Rough figures, taken from calculations and perturbed at random

{"formula": "HfO2", "sg": "P21/c", "case": "Au on interstitial sites in charge state +3, monoclinic", "xc": "approximate HSE06", "activation energy for migration (in all three dimensions) [eV]": 4.08}